Values estimated by a neural network for real and hypothetical materials (not calculations).

CePdFeB6 (C2/m), (11-2) surface by ML-DFT-r2SCAN -> work function φ 4.00 eV
Hf7Si12(001) surface (I4/mmm, no. 139) by ML-RPBE -> energy of carbon adsorption with the revised Perdew–Burke–Ernzerhof (RPBE) functional 2.10 eV
amorphous germanium-arsenic-selenium (11 at.% Ge, 28 at.% As and 61 at.% Se) by ML-r2SCAN+rVV10 (remark: a learned potential made the glass) -> formation energy -0.09 eV per atom
KCd2AcF8 (I-4m2, no. 119) by ML-DFT-r2SCAN -> optical dielectric constant 2.39